Surrogate-model predictions

Q: What does surrogate HSE06 give for a Sc_Zn substitution paired with a F_i interstitial in zinc-blende ZnS (space group F-43m)?
A: The energy lowering upon pairing, Sc_Zn(+1) + F_i(0) → Sc_Zn–F_i(+1) is 0.42 eV.